Crystal	Space group	Functional	Mean phonon frequency [cm^-1]
FeVS₄	No. 31	ML-r2SCAN+U	268
CaZn2WN4	Pmn21	ML-DFT (r2SCAN)	360
rubidium magnesium hydride	No. 62	ML-DFT (r2SCAN)	576
CsTbSe₂	No. 166	ML-r2SCAN+rVV10	107
KRaZn₃As₃	No. 148	ML-r2SCAN+rVV10	126
Ba₂O₃S	No. 1	ML-r2SCAN+rVV10	256
Ba₂GeS₃F₂	No. 62	ML-r2SCAN+rVV10	194
C₄H₁₂O₃As₂	No. 15	ML-r2SCAN+rVV10	1116
AgAuIn₂Te₄	No. 82	ML-r2SCAN+rVV10	101
La₂W₂O₇	No. 151	ML-r2SCAN+U	320
CaIn₂Se₄	No. 66	ML-DFT (r2SCAN)	129
PdAlNbO₆	No. 102	ML-DFT (r2SCAN)	420
BaSr2CrO5	I4/mcm	ML-r2SCAN+U	279
Nb3Cr3AgSn3SbO21	R-3c	ML-DFT (r2SCAN)	378
ScAlWO₆	No. 163	ML-DFT (r2SCAN)	415
Mn3OsO8	C222	ML-DFT (r2SCAN)	406
HfTe2	P-3m1	ML-r2SCAN+rVV10	107
Zr₂AgZn₁₆	No. 160	ML-DFT (r2SCAN)	145
CoZn₂Si	No. 216	ML-DFT (r2SCAN)	196
K₂MgCd₂Hg₂Se₄S₂	No. 12	ML-r2SCAN+rVV10	130
Cu₆Fe₂SiS₈	No. 115	ML-DFT (r2SCAN)	216
zirconium nickel tin	No. 190	ML-DFT (r2SCAN)	162
PbMg2O4	Pnma	ML-DFT (r2SCAN)	347
lithium hexafluorogermanate	No. 189	ML-DFT (r2SCAN)	330
SrHo₂S₄	No. 86	ML-r2SCAN+rVV10	179
RaCrIn₄AgTeSe₈	No. 111	ML-r2SCAN+rVV10	126
potassium nickel trichloride	No. 72	ML-r2SCAN+rVV10	155
KPt₂As₂	No. 111	ML-DFT (r2SCAN)	133
Cs₃OsO₂(CSb)₄	No. 2	ML-DFT (r2SCAN)	313
MgHfF₆	No. 148	ML-DFT (r2SCAN)	285
TbV(PO₄)₂	No. 44	ML-r2SCAN+U	487
Cs₃Rb₈V₉O₂₈	No. 15	ML-DFT (r2SCAN)	331